Rough figures, taken from calculations and perturbed at random

* 4H-SiC [P63mc], complex of an empty Si lattice site and the Al-on-Si substitution at nearest-neighbour separation: approximate HSE06 (remark: Al_Si–v_Si(-4) may not be converged; Al_Si–v_Si can rearrange into a lower defect; v_Si can rearrange into a lower defect) binding energy of the pair in charge state -4 -1.28 eV